Estimates, from a fitted model

For each compound: ML-estimated θ_D [kelvin]; ML-estimated enthalpy of formation ΔH_f [eV/atom]
Co2LaS2Sr is 300, -1.32
Ag0.69Se0.31 is 170, -0.14
Ce5Tl41 is 100, -0.15
NbBiS is 210, -0.71
Cr3Pd3Tm2 is 260, -0.43
AlCo3Sn2 is 420, -0.26
Ga5SiY is 320, -0.35
Nb2S9 (C2/c) is 210, -0.65
CoNb3 is 400, -0.09
Pd2O is 250, -0.33
Co2InO4 is 450, -1.55
As7Ir2Tb12 is 240, -1.25
As2MgMn2 is 300, -0.53
Cr7Ta3 is 430, -0.07
CrF11Rb2S3 is 210, -2.29
I9Rb3Tl2 (R-3c) is 93, -0.94
Ag4OPd2 is 210, -0.20
Bi2Co2Sr is 160, -0.23
Mg1.9Co0.1Si is 530, -0.22
Sc0.89Ta0.11 is 310, -0.09
Sr2CuTe0.24W0.76O6 is 370, -2.44
AlFe2 is 490, -0.21
Mo0.99Zr0.01 is 450, -0.02
AsTi2 (Fd-3m) is 380, -0.88
Ti0.85Nb0.15 is 330, 0.00
GdGe2Ir3 is 300, -0.67
Bi14Li3 (Fddd) is 110, -0.13
Au3EuPd3 (Pmmn) is 200, -0.47
Co6HoSb6 is 340, -0.30
NbAs2Se3.9Te0.1 is 200, -0.45
As2Co2Cs is 250, -0.41
Ir2LaRh2 is 240, -0.44